Properties predicted by machine learning for possibly hypothetical materials (not first-principles results).

At the ML-r²SCAN level, trigonal AgAl$_4$Zn$_7$ in P$\bar{3}$m1, No. 164 shows an elastic constant C$_{13}$ of 67 GPa.
At the ML-r2SCAN+U level, monoclinic F$_5$SbV in C2/c, No. 15 shows an elastic constant C$_{13}$ of 28 GPa.
At the ML-r²SCAN level, tetragonal PtSc$_3$Zn$_2$ in P4/mmm, No. 123 shows an elastic constant C$_{13}$ of 79 GPa.
According to ML-r²SCAN, tetragonal GaLa$_5$Sn$_2$ in I4/mcm, No. 140 has an elastic constant C$_{13}$ of 33 GPa.
At the ML-r²SCAN level, monoclinic As$_{16}$Ni$_7$Sr$_{10}$Ti$_7$ in Cm, No. 8 shows an elastic constant C$_{13}$ of 41 GPa.
According to ML-r2SCAN+U, ErV(PO4)2 in C2/m has an elastic constant C$_{13}$ of 71 GPa.
At the ML-r2SCAN+U+rVV10 level, Ca2Ni3Br10 in P4/mbm shows an elastic constant C$_{13}$ of 16 GPa.
According to ML-r²SCAN, monoclinic Se$_4$Tl$_4$VZr$_2$ in Pm, No. 6 has an elastic constant C$_{13}$ of 25 GPa.
According to ML-r²SCAN, monoclinic Co$_3$Ir$_2$Mn$_2$ in C2/m, No. 12 has an elastic constant C$_{13}$ of 120 GPa.
At the ML-r²SCAN level, La3Ti3MnNiPt5 in R-3m shows an elastic constant C$_{13}$ of 86 GPa.
At the ML-r2SCAN+U level, monoclinic CoO$_4$SeSi in P2$_1$/c, No. 14 shows an elastic constant C$_{13}$ of 47 GPa.
At the ML-r2SCAN+rVV10 level, C10H16BrAs3 in Cc shows an elastic constant C$_{13}$ of 6 GPa.